Estimates, from a fitted model

For each compound: ML-estimated modulus of compression [GPa]; ML-estimated formation enthalpy [eV/at.]
Hg3P2 = 39.3 0.01
Sn0.8V0.2O2 = 204 -2.05
CaLiF3 = 75 -3.82
FePd0.8Sb0.2 = 153 -0.18
RbBr0.98F0.02 = 14.3 -2.04
La3BrO4 = 77 -3.64
Ti1.1132Cu0.0968S2 = 81 -1.45
Bi2Na5F21 = 18.3 -2.04
orthorhombic LiMgF3 [No. 62] = 85 -3.63
RbLi2V2FeS8 = 22.3 -1.03
cubic CsLi2Sb [No. 225] = 17.2 -0.63
La2Zr2Ni3O10 = 152 -2.86
Mn2Fe0.7Co1.3P2 = 142 -0.60
Cd3Tl10Cl15Br = 20.6 -1.14
P3H = 12.9 0.03
As4Sn3 = 48.1 -0.10
GdBiRh = 94 -0.82
triclinic CaZnNi(VO4)2 [No. 2] = 95 -2.35
Sr2CaGa2Cu2O8 = 112 -2.30
Cu3Se0.0125N0.98O0.0375 = 114 0.18
Gd2Ni3Sn10Rh = 90 -0.48
Nb0.6Mo0.4B2 = 287 -0.61
Ir4.85Cu0.15B4 = 303 -0.22